Calculated results with some random noise added

{"formula": "monoclinic HfZrO4", "sg": "Pc", "case": "Al_Zr-Ta_Hf complex, chemically ordered alloy", "xc": "approximate HSE", "remark": "some electrons of Al_Zr–Ta_Hf(-5) may be the host's own; Al_Zr–Ta_Hf(-5) may not be converged; some electrons of Ta_Hf(-4) may be the host's own", "binding energy (positive = bound) for Al_Zr⁻ + Ta_Hf⁴⁻ ⇌ (Al_Zr-Ta_Hf)⁵⁻ [eV]": -0.27}
{"formula": "wurtzite AlN", "sg": "P6_3mc", "case": "Be_Al-Ca_Al complex", "xc": "approximate HSE", "binding energy (positive = bound) for EF at the CBM [eV]": -0.63}
{"formula": "4H-SiC", "sg": "P63mc", "case": "Ge on Si's site next to Mg on Si's site", "xc": "approximate HSE", "trap level Et − Ev (2-/-) [eV]": 1.6}
{"formula": "alpha-Al2O3", "sg": "R-3c", "case": "Mg on Al's site next to interstitial Cu", "xc": "approximate HSE", "remark": "Mg_Al–Cu_i(+2) can rearrange into a lower defect; Mg_Al–Cu_i can rearrange into a lower defect", "trap level Et − Ev (+/2+) [eV]": 0.95}
{"formula": "bixbyite In2O3", "case": "Mg_In-Zr_In complex", "xc": "approximate HSE", "binding energy (positive = bound) for neutral pair from neutral constituents [eV]": 2.33}
{"formula": "ZrSiO4", "sg": "I41/amd", "case": "Al on Si's site next to P on Si's site", "xc": "approximate HSE", "trap depth Ec − Et (2-/0) [eV]": 0.89}
{"formula": "monoclinic HfO2", "sg": "P21/c", "case": "Si on Hf's site next to Ti on Hf's site", "xc": "approximate HSE", "trap level Et − Ev (2-/-) [eV]": 4.99}
{"formula": "diamond cubic Si", "sg": "Fd-3m", "case": "Ge on Si's site next to Sn on Si's site", "xc": "approximate HSE", "binding energy (positive = bound) for EF at the VBM [eV]": 0.38}
{"formula": "alpha-GaN", "case": "Li_Ga-P_N complex", "xc": "approximate HSE", "remark": "Li_Ga–P_N(+2) can rearrange into a lower defect; Li_Ga–P_N can rearrange into a lower defect", "binding energy (positive = bound) for Li_Ga⁺ + P_N⁺ ⇌ (Li_Ga-P_N)²⁺ [eV]": 3.94}
{"formula": "monoclinic ZrO2", "sg": "P2_1/c", "case": "Cl_O-F_O complex", "xc": "approximate HSE", "trap level Et − Ev (+/2+) [eV]": 4.42}
{"formula": "zinc blende SiGe", "case": "P_Ge-Va_Ge complex, chemically ordered alloy", "xc": "approximate HSE", "remark": "P_Ge–v_Ge(-1) can rearrange into a lower defect; the host may rearrange around P_Ge–v_Ge(-1); P_Ge–v_Ge can rearrange into a lower defect; v_Ge(-3) can rearrange into a lower defect", "binding energy (positive = bound) for EF at the CBM [eV]": 1.34}
{"formula": "monoclinic Ga2O3", "case": "C_O-Si_Ga complex", "xc": "approximate HSE", "remark": "C_O–Si_Ga(+5) may not be converged", "trap level Et − Ev (+/5+) [eV]": 1.93}
{"formula": "rutile TiO2", "sg": "P4_2/mnm", "case": "migration of the aluminum interstitial, q=+3", "xc": "approximate r²SCAN", "migration energy barrier along the [0 0 1] direction [eV]": 0.63}
{"formula": "cubic Y2O3", "case": "Hf_Y-Si_Y complex", "xc": "approximate HSE", "trap level Et − Ev (-/0) [eV]": 4.71}
{"formula": "rutile SnO2", "case": "F_O-Va_Sn complex", "xc": "approximate HSE", "remark": "the host may rearrange around F_O–v_Sn(+1); the host may rearrange around F_O–v_Sn(0); F_O–v_Sn can rearrange into a lower defect", "trap level Et − Ev (0/+) [eV]": 0.84}
{"formula": "CaF2", "sg": "Fm-3m", "case": "Ga migration by the interstitial mechanism, fluorite-type, charge +3", "xc": "approximate HSE", "remark": "r2SCAN's barrier changed by -0.60 eV from the smaller supercell to the larger, so it may not be converged in the cell's size", "three-dimensional migration energy [eV]": 1.48}